- Y10Mn3Al9 (R3m): ML-r²SCAN reflectance (633 nm) 54 %